formula; symmetry; system; method; remark; result
InHP4N8; Pnma, No. 62; temp. 300 K; ML-r²SCAN; -; isotope-pure lattice thermal conductivity (LTC) 7.2 W m⁻¹ K⁻¹
Rh4PtTi2Sn; P4/mmm, No. 123; -; ML-r²SCAN; -; Drude plasma frequency 2.56 eV
InGaSb (18.75% In)–InGaAs (50% In) heterointerface, pseudomorphic on In0.125Al0.875Sb(001); -; -; ML-HSE06 + SOC; this method failed a lab check; conduction band offset (In0.5Ga0.5As relative to In0.1875Ga0.8125Sb) -0.69 eV
RbCrSe2; R3m, No. 160; -; ML-r²SCAN; -; G 30.1 GPa
Nb6C5 deposited on AlGaSb2 (110); -; -; ML-r²SCAN; -; specific interfacial energy 1.25 J/m²
rhombohedral BaTiO3 (11-20)/cubic V3Sn (100); -; -; ML-r2SCAN+rVV10; this method failed a lab check; work of separation W_sep 2.14 J/m²
cubic ZrC (100)/monoclinic LuNbO4 (010); -; -; ML-r2SCAN+rVV10; this method failed a lab check; work of separation W_sep 0.86 J/m²
(100)-oriented BaMgSi surface; Pnma, No. 62; -; ML-GGA-PBEsol; -; work function φ 1.71 eV
β-BeO2H2 (101)/cubic LaAlO3 (110); -; -; ML-r2SCAN+rVV10; this method failed a lab check; work of separation W_sep 1.35 J/m²
melt-quenched amorphous Al13.7B9.8Ti10.2Ca5.5O60.9; -; -; ML-r2SCAN+rVV10; a learned potential made the glass; mass density 3.01 g/cm³
BiGaO3–AgNbO3 heterointerface, pseudomorphic on BaHf0.75Sn0.25O3(001); -; -; an ML model of a dielectric-dependent hybrid + SOC; this method failed a lab check; valence band offset (BiGaO3 relative to AgNbO3) 0.04 eV
Hg0.125Zn0.875S0.6875Te0.3125–In0.1875Al0.0625Ga0.75As0.375P0.625 heterointerface, pseudomorphic on AlP(110); -; -; ML-HSE06 + SOC; this method failed a lab check; valence band offset (Hg0.125Zn0.875S0.6875Te0.3125 relative to In0.1875Al0.0625Ga0.75As0.375P0.625) -0.23 eV
TaSe2/ML ZrSe2 contact; -; -; ML-r2SCAN+rVV10; -; unrelaxed work of separation W_sep 0.26 J/m²
monolayer ZrS2 on Zr(10-10); -; -; ML-r2SCAN+rVV10 with HSE06 band edges; this method failed a lab check; n-type Schottky barrier 0.61 eV
ZrTcO4; C2/c, No. 15; -; ML-r2SCAN+U; -; effective mass of a hole (m*_h) 3.4 m₀
orthorhombic Na2PtO2 (001)/orthorhombic V2MoO8 (100) heterointerface; -; -; ML-r2SCAN+rVV10 with HSE06 band edges; -; valence band offset (Na2PtO2 relative to V2MoO8) 1.02 eV
Sr2BeSb2; Pnma, No. 62; -; ML-r2SCAN+rVV10; -; estimated energy band gap 0.55 eV
Ti5S4; I4/m, No. 87; -; ML-HSE; -; estimated energy band gap 0.00 eV
(001)-oriented SrTcSb3S3Br5Cl3 surface; P2, No. 3; -; an ML model of the study of adsorption in HSE06+D4 (starting from r2SCAN+rVV10's structures); -; ΔE_ads(CO) at the HSE06-D4 level -0.34 eV
Pb (110)/ML ZrNCl contact; -; -; ML-r2SCAN+rVV10; -; unrelaxed work of separation W_sep 0.31 J/m²
Lu3HfN4; R-3m, No. 166; -; ML-r²SCAN; -; estimated energy band gap 0.00 eV
rhombohedral SmSI (0001)/orthorhombic SiSe2 (110); -; -; ML-r2SCAN+rVV10; this method failed a lab check; work of separation W_sep 0.13 J/m²
Zr7TiSi7GeSb8; P3m1; -; ML-r²SCAN; -; Drude plasma frequency 3.19 eV
bismuth; R-3m, No. 166; tin dissolved at low concentration; ML-r2SCAN+rVV10; -; solution energy relative to the elemental solute 0.24 eV
CaZnGe2N4; I-4, No. 82; -; ML-r²SCAN; -; ε_s 12.6
BaCoSeO5; C2/c, No. 15; -; ML-HSE; -; estimated energy band gap 2.90 eV
Cd2GeBi4Se10; R32, No. 155; Sn_Bi defect, at the chemical potential limit most favorable to the defect; ML-r2SCAN+rVV10 with HSE06 band edges; further charges may be stable; formation energy for E_F in the middle of the band gap 0.39 eV
AgMg (110) bonded to Li2SiO3 (100); -; -; ML-r2SCAN+rVV10; this method failed a lab check; work of separation W_sep 0.47 J/m²
CsCaMnCl6; P3m1, No. 156; -; ML-r2SCAN+U+rVV10; -; average electron effective mass 7.0 m₀
(001)-oriented NiAu4Nb2 surface; I4/mmm, No. 139; -; ML-r²SCAN; -; work function φ 4.63 eV
InBiMoO6; P-1, No. 2; -; ML-HSE; -; estimated energy band gap 3.12 eV
Ti3Rh5 deposited on Si (001), with interfacial F; -; -; ML-r²SCAN; -; specific interfacial energy -0.58 J/m²